Surrogate-model predictions

## RuAl(110) in contact with Ti-ended Ti5Si3(0001)
ML-predicted r2SCAN+rVV10 results
remark: this method has passed no lab check, and failed one on pairs that react
work of separation: 3.68 J/m2

## film of Tm2O2S(0001) on LiO(10-12)
ML-predicted r2SCAN+rVV10 results
work of separation: 1.29 J/m2

## film of PdCoO2(0001) on ZrSi2(021)
ML-predicted r2SCAN+rVV10 results
work of separation: 5.02 J/m2

## I4/mmm Pt2Si(112) on Pnma Sr2Sn(001)
ML-predicted r2SCAN+rVV10 results
remark: this method failed a lab check: work of separation
work of separation: 2.17 J/m2

## Pnnm OsP2(010) on P-3m1 SnS2(0001)
ML-predicted r2SCAN+rVV10 results
work of separation: 0.12 J/m2

## film of As(0001) on MoSe2(0001)
ML-predicted r2SCAN+rVV10 results
remark: this method failed a lab check: work of separation
work of separation: 0.32 J/m2

## film of Ag3AsS3(11-20) on SiSe2(010)
ML-predicted r2SCAN+rVV10 results
work of separation: 0.34 J/m2

## film of V2AlC(0001) on Cs2SnCl6(110)
ML-predicted r2SCAN+rVV10 results
remark: this method failed a lab check: work of separation
work of separation: 1.55 J/m2

## Pb(001) on B2O3(01−11) (trigonal boria structure)
ML-predicted r2SCAN+rVV10 results
remark: this method failed a lab check: a work of adhesion's change between two substrates
work of separation: 0.26 J/m2

## film of Ni2Si(100) on SrBi2O4(100)
ML-predicted r2SCAN+rVV10 results
remark: this method failed a lab check: work of separation
work of separation: 0.99 J/m2

## film of Au(100) on WSi2(101)
ML-predicted r2SCAN+rVV10 results
work of separation: 2.81 J/m2

## film of cubic CdS(100) on NbRuSb(100)
ML-predicted r2SCAN+rVV10 results
work of separation: 1.79 J/m2

## R-3m Sr2NBr(10-14) on I41/amd CaCrO4(100)
ML-predicted r2SCAN+rVV10 results
work of separation: 0.68 J/m2

## P21/c LaTaO4(100) on R-3m RbLaO2(10-14)
ML-predicted r2SCAN+rVV10 results
work of separation: 1.12 J/m2

## film of Sn(110) on BaSnO3(100)
ML-predicted r2SCAN+rVV10 results
remark: this method failed a lab check: work of separation
work of separation: 1.33 J/m2

## film of SrHg(111) on NiSi2(111)
ML-predicted r2SCAN+rVV10 results
work of separation: 1.65 J/m2

## film of Ni(110) on Mo2C(010)
ML-predicted r2SCAN+rVV10 results
work of separation: 4.25 J/m2

## film of V3Si(110) on LaTe(100)
ML-predicted r2SCAN+rVV10 results
work of separation: 1.99 J/m2

## film of BaPd(010) on FeAl3Si2(110)
ML-predicted r2SCAN+rVV10 results
work of separation: 1.62 J/m2

## film of ZrSi(010) on LaRu2(110)
ML-predicted r2SCAN+rVV10 results
work of separation: 3.57 J/m2

## P63/mmc Nb2GaC(0001) on Pnma BaCu2Se2(101)
ML-predicted r2SCAN+rVV10 results
remark: this method failed a lab check: work of separation
work of separation: 2.81 J/m2

## film of Ti3O(10-10) on CaSb2O6(11-20)
ML-predicted r2SCAN+rVV10 results
remark: this method failed a lab check: work of separation
work of separation: 4.84 J/m2

## film of FePt(100) on Pb(100)
ML-predicted r2SCAN+rVV10 results
work of separation: 2.16 J/m2

## film of NdHg(100) on t-HfO2(100)
ML-predicted r2SCAN+rVV10 results
remark: this method failed a lab check: work of separation
work of separation: 1.73 J/m2

## P-4m2 InGaAs2(100) [zincblende (110)] on F-43m ErAuSn(110)
ML-predicted r2SCAN+rVV10 results
work of separation: 1.52 J/m2

## film of YCu5(0001) on t-HfO2(001)
ML-predicted r2SCAN+rVV10 results
remark: this method failed a lab check: work of separation
work of separation: 1.55 J/m2

## film of RbSmSe2(10-14) on PtS(110)
ML-predicted r2SCAN+rVV10 results
work of separation: 0.77 J/m2

## film of TiS2(0001) on BeO(0001)A
ML-predicted r2SCAN+rVV10 results
work of separation: 0.31 J/m2

## film of PtGe(001) on NbFeSb(100)
ML-predicted r2SCAN+rVV10 results
remark: this method failed a lab check: work of separation
work of separation: 2.61 J/m2

## film of TiN(100) on Sr3P4(100)
ML-predicted r2SCAN+rVV10 results
remark: this method failed a lab check: work of separation
work of separation: 0.78 J/m2

## film of ScAl3(110) on Be(10-11)
ML-predicted r2SCAN+rVV10 results
work of separation: 2.58 J/m2

## film of TiN(100) on CaHCl(001)
ML-predicted r2SCAN+rVV10 results
remark: this method failed a lab check: work of separation
work of separation: 0.38 J/m2